# Approximate values from a learned model for possibly hypothetical materials

With ML-r2SCAN+rVV10, we obtain for tetragonal Y$_{2}$Sc$_{7}$GaTe$_{4}$Se$_{2}$ (P-4, tetragonal) an average interband contribution to Im(ε) in the 800–2500 nm range of 20.0.

With ML-r²SCAN, we obtain for hexagonal Hf$_{6}$Mg$_{2}$TaB$_{18}$ (hafnium magnesium tantalum boride) (P6/mmm, hexagonal) an average interband contribution to Im(ε) in the 800–2500 nm range of 25.7.

With ML-r²SCAN, we obtain for hexagonal Mg$_{4}$TaNi$_{2}$Ge$_{5}$BTe (P-6m2, hexagonal) an average interband contribution to Im(ε) in the 800–2500 nm range of 26.2.

Calculations on trigonal Mg$_{5}$CBi$_{2}$ (P-3m1, trigonal) with ML-r2SCAN+rVV10 yield an average interband contribution to Im(ε) in the 800–2500 nm range of 5.4.

Calculations on cubic SrMgIr$_{2}$ intermetallic (Fm-3m, cubic) with ML-r²SCAN yield an average interband contribution to Im(ε) in the 800–2500 nm range of 26.4.

Calculations on tetragonal ZrV$_{4}$Ta$_{5}$ intermetallic (P4/mmm, tetragonal) with ML-r²SCAN yield an average interband contribution to Im(ε) in the 800–2500 nm range of 47.4.

With ML-r²SCAN, we obtain for tetragonal CaNi$_{9}$Ge$_{2}$ (calcium nickel germanide) (I4$_{1}$/amd, tetragonal) an average interband contribution to Im(ε) in the 800–2500 nm range of 55.4.

Calculations on Na9Sc4 (P63/mmc) with ML-r²SCAN yield an average interband contribution to Im(ε) in the 800–2500 nm range of 34.8.